Machine-learning estimates, not calculations

1. HfO₂ [Pca2₁, No. 29], carbon interstitial defect neighboring a lithium interstitial defect (Cᵢ–Liᵢ): estimated HSE binding energy of the complex (neutral defects, positive means attraction) 2.37 eV
2. ZnO, Cuᵢ migration, charge state +2: ML-estimated r²SCAN migration barrier 0.5 eV
3. alpha-quartz SiO₂, hafnium at the silicon position neighboring sulfur at the oxygen position (HfSi–SO): surrogate HSE binding energy of the complex ((Hf_{Si}-S_{O})•• formed from Hf_{Si}× + S_{O}••, positive means attraction) 1.87 eV
4. romarchite (SnO), tellurium at the oxygen position neighboring a copper interstitial defect (Te_{O}–Cuᵢ): ML-predicted HSE binding energy of the complex ((Te_{O}-Cuᵢ)• formed from Te_{O}× + Cuᵢ•, positive means attraction) 0.18 eV